| Formula | Space group | Case | Theory | Remark | Result |
|---|---|---|---|---|---|
| MgAsSiO₄(310) | C2/m | - | ML-r2SCAN meta-GGA | - | ionization energy 5.77 eV |
| Ge/GaAs0.75Sb0.25 on GaAs0.3125Sb0.6875(001) | - | - | ML-HSE06 + spin-orbit coupling | this method failed a lab check | hole barrier from the first layer into the second 0.36 eV |
| interface of BaSnO₃ with SrZrₓHf₁₋ₓO₃ (x = 0.25) on a (001) SrZrO₃ substrate | - | - | an ML model of a dielectric-dependent hybrid + spin-orbit coupling | this method failed a lab check | hole barrier from the first layer into the second -0.02 eV |
| Rb₃Cr₃Ag₂Sn₆MoCl₃₀ | P-1 | - | ML-r²SCAN+rVV10 | - | hole mass 5.1 m_e |
| CdSiAs2 | I-42d | Li on Cd's site | ML-r²SCAN with HSE06 band edges | further charges may be stable | transition level above valence band (0/-1) 0.00 eV |
| Os₃Re/a-ZrO₂ stack, with 4.5 interfacial O atoms per nm² | - | - | ML-r2SCAN meta-GGA | a learned potential made the glass | unrelaxed work of separation 2.49 J/m² |
| BiHfTaO₆(10-12) | P-31c | from the bulk band edges | ML-HSE06 hybrid DFT | - | ionization energy 6.84 eV |
| Be₃Ru | P-6m2 | - | ML-r2SCAN meta-GGA | without LO-TO splitting | highest zone-center phonon frequency 700 cm-1 |